Estimated by a model fitted to DFT

Task: estimate the surrogate r²SCAN+rVV10 result for Co2Si(001) on a rhombohedral GeTe(11-20) substrate (remark: this method failed a lab check: work of separation).
Answer: interface separation energy 2.22 J/m2

Q: What does surrogate r²SCAN+rVV10 give for PtSb(10-10) on a SrCuAs(0001) substrate (remark: this method failed a lab check: work of separation)?
A: The interface separation energy is 1.09 J/m2.